Rough figures, taken from calculations and perturbed at random

| crystal | case | theory | remark | ε(-4/-6) referenced to the valence band edge [eV] |
|---|---|---|---|---|
| α-Al2O3 | C at a site normally held by Al paired with the C-on-Al substitution at nearest-neighbour distance | approximate HSE06 | C_Al–C_Al(-4) may not be converged; C_Al–C_Al(-6) may not be converged | 6.91 |